Surrogate-model predictions

crystal, method, remark, work of separation [J/m²]
hexagonal Sr(101̄0) on t-ZrO₂(101), estimated r2SCAN+rVV10, this method failed a lab check: work of separation, 0.9
Pm-3m Ti3AlC(110) on Fd-3m ZnRh2O4(100), estimated r2SCAN+rVV10, this method failed a lab check: work of separation, 6.4
cubic AlAs(110) on monoclinic Ga₂Se₃(010), estimated r2SCAN+rVV10, -, 1.4
Pm-3m NbRh3(110) on I4/mmm NbPd3(112), estimated r2SCAN+rVV10, -, 4.2
P41212 Ti5Si4(100) on P63/mmc YSF(0001), estimated r2SCAN+rVV10, this method failed a lab check: work of separation, 1.3
Pnnm CrB4(101) on P-6m2 MoP(0001), estimated r2SCAN+rVV10, -, 5.1
cubic CoSi₂(111) on rhombohedral RbNdSe₂(101̄4), estimated r2SCAN+rVV10, this method failed a lab check: work of separation, 0.7
orthorhombic Zr₃AlN(010) on face-centered cubic Pt(100), estimated r2SCAN+rVV10, -, 6.2
hexagonal Sr(101̄1) on orthorhombic SrH₂(011), estimated r2SCAN+rVV10, this method failed a lab check: work of separation, 0.7
cubic AcH₂(111) on P-Ti₃AlC(100), estimated r2SCAN+rVV10, -, 1.8
cubic Fe₃O₄(100) on cubic ZnTe(110), estimated r2SCAN+rVV10, this method failed a lab check: work of separation, 0.6
baddeleyite-structured HfO₂(111)/Ga(010) interface, estimated r2SCAN+rVV10, this method failed a lab check: a work of adhesion's change between two substrates, 0.7
hexagonal GaN(101̄0) on orthorhombic CdP₂(010), estimated r2SCAN+rVV10, -, 0.9
δ-TaNi₃(010) on tetragonal MgF₂(101), estimated r2SCAN+rVV10, this method failed a lab check: work of separation, 1.1
diamond-structured C(001)/Sc(0001) interface, estimated r2SCAN+rVV10, this method failed its lab check, 4.8
tetragonal In₂S₃(001) on cubic RbF(100), estimated r2SCAN+rVV10, -, 0.5
I4/mcm Mo5Si3(101) on Pbcn Mo2C(010), estimated r2SCAN+rVV10, -, 5.1
orthorhombic LaAsTe(001) on B3 BeTe(100), estimated r2SCAN+rVV10, -, 0.9
polar orthorhombic hafnia-structured HfO₂(110)/Ni(001) interface, estimated r2SCAN+rVV10, this method failed a lab check: a work of adhesion's change between two substrates, 2.2
tetragonal MoO₂(101) on hexagonal WC(101̄1), estimated r2SCAN+rVV10, -, 3.8
hexagonal AuSn(101̄1) on cubic V₃Si(100), estimated r2SCAN+rVV10, -, 2.9
monoclinic Ni₃Sn₄(001) on cubic LaZn(100), estimated r2SCAN+rVV10, -, 2.3
trigonal HfTe₂(0001) on cubic YMg(110), estimated r2SCAN+rVV10, -, 1.3
cubic Ir(110) on orthorhombic Ca₂Si(001), estimated r2SCAN+rVV10, this method failed a lab check: work of separation, 3.6